Values estimated by a neural network for materials that may not exist:

With ML-r2SCAN, we obtain for the (221) surface plane of V₃Cr₂B₆ (vanadium chromium boride) [Cmmm] a surface energy of 3.0 J/m2.
With ML-r2SCAN, we obtain for Na₃H₃₃C₂₀O₁₁ [Pm3̄m] a high-frequency dielectric constant of 2.2.
Calculations on BaCu₂HfSe₄ (barium copper hafnium selenide) [I222] with ML-r2SCAN+rVV10 and HSE06 yield a high-frequency dielectric constant of 6.1.
With ML-r2SCAN+rVV10 with HSE06 band edges, we obtain for nickel monosilicide (011)/Si₂CN₄(100) (remark: this method failed a lab check) a ΦBn of 3.2 eV.